Hf1 O1 Se1 [P4/nmm]
functional: ML-r2SCAN
cV(298 K): 0.233 J/g·K

Cu1 Ir1 O6 W1 [P-31c]
functional: ML-r2SCAN
cV(298 K): 0.320 J/g·K

Pb4O3F2 [C2/m]
functional: ML-r2SCAN
cV(298 K): 0.224 J/g·K

Mg2GaSbN4 [Pmn21]
functional: ML-r2SCAN
cV(298 K): 0.479 J/g·K